Values estimated by a neural network for real and hypothetical materials (not first-principles results)

When Sr4EuO(BO3)3 (Cm) is calculated with ML-HSE06 hybrid DFT, the electronic permittivity is 2.89. We ran ML-r2SCAN meta-GGA on FrBr3 (Pnma) and found that its electronic permittivity by r2SCAN is 3.44. We ran ML-HSE06 hybrid DFT on Mo7TeO16 (P1) and found that its electronic permittivity is 7.46. We ran ML-r2SCAN and r2SCAN+rVV10 on Cs3SbSe4 (P-1) and found that its electronic permittivity is 4.03. When C3H10Mn2P2Se2 (Cmc2_1) is calculated with ML-r2SCAN+rVV10 and HSE06, the electronic permittivity is 3.66. When NbTiO4F (P-1) is calculated with ML-HSE06 hybrid DFT, the electronic permittivity is 4.38. When Al2VSe2S2 (P-3m1) is calculated with ML-HSE06 hybrid DFT, the electronic permittivity is 5.50. We ran ML-r2SCAN meta-GGA on Rb4Ge2SeOF14 (P-3m1) and found that its electronic permittivity is 2.14. We ran ML-HSE06 hybrid DFT on Sr4Fe2SbO4F5 (Pc) and found that its electronic permittivity is 3.61. We ran ML-HSE06 hybrid DFT on BaZnSiO4 (P6_3) and found that its electronic permittivity is 2.88. We ran ML-HSE06 hybrid DFT on ordered CsCeTa0.5Nb1.5O7 (P4/mmm) and found that its electronic permittivity is 4.24. When Zn2P2Se6 (C2/m) is calculated with ML-r2SCAN and r2SCAN+rVV10, the electronic permittivity is 7.79.